Estimates, from a fitted model

# ML-estimated transverse sound velocity [km/s]
Sr₃Ga₂Ge₃O₁₂ | 3.48
VGeTe3 | 1.70
Mg₂Si₀.₄₃₁₂Ge₀.₀₅₈₈Sn₀.₅Bi₀.₀₁ | 3.58
Hf₂GaLi | 2.23
Ca₇As₂I₈ | 2.01
Co₂InAl₀.₆Sb₀.₄ | 2.73
Sc₁.₈₈Y₀.₁₂O₃ | 4.69
K8Zn17.33Cu0.67Sb28 | 1.95